Estimates, from a fitted model

# ML-estimated atomic volume [Å³ per atom]; ML-estimated thermal conductivity [W/(m K)]; ML-estimated Young's modulus [GPa]
PdSbS₀.₁₄Se₀.₈₆ = 20.9, 8.8, 93
I4/mmm As2RbRh2 = 22.1, 14.2, 77
MgSiSb₁.₇S₀.₃ (I4̄2d, no. 122) = 27.5, 3.97, 57
Nb₂SiC = 13.62, 30.8, 298
AgCsH₄SO₅ = 13.33, 0.52, 20.5
FMoO₄Tb = 14.67, 2.57, 96
Nb₀.₃C₂.₇H₄O₄N₈ (P1̄, no. 2) = 11.26, 2.69, 19.2
Al₃S = 18.10, 27.9, 93
ScSnMoO6 = 11.68, 7.5, 226
Sr2AsO4F = 14.87, 1.95, 93
Ga₅Ta₃Na = 17.41, 12.0, 148
NbAgO₂ = 13.09, 18.5, 148
Al₅MgHo₆ = 23.7, 7.2, 92
ZnNbBaAsF₆ = 16.02, 1.17, 66
TbAuSe = 23.0, 1.59, 86
SmH₆C₃O₉ = 10.35, 1.71, 39.9